# ML estimates for known or invented materials (not first-principles results)

non-crystalline NbLaOx (Nb:La = 89:11) by ML-r²SCAN+rVV10 (remark: a learned potential made the glass) -> mean bond length 2.040 Å